Estimates, from a fitted model

ML-estimated static dielectric constant
Ba2In0.95Ce0.05NbLa0.036O6.054 = 33
HoLiS2O8 = 7.6
Al1.6Ga0.4Se3 = 9
CsCuF3 = 6.6
Sm2CaSc2O7 = 24
HfFe2S4 = 21
Na2RuHg3Br2O5 = 10
K2Se2O7 = 6.2
Ca2RhSbO6 = 15
Y3BWSe9 = 15
BaV2CdO7 = 11
AlMoNO6 = 7.0
CsSGeN (Pbcm) = 9
LiGaV2O7 = 11
Na3.8Li0.2Cr2O5 = 10
Ba2Al0.01Yb0.99NbCe0.018O6.036 = 34
Cs2In7H5O14 = 13
TbYbCl2O10 = 7.5
Ca0.79Cu0.21F2 = 6.8
Ca2YSbO6 (C2/m) = 16
Ti0.2475V0.0025Zr0.25Hf0.25Sn0.25O2 = 27
DyTaTiS6 = 44
Cs3AsS3 = 7.8
HoInO3 = 12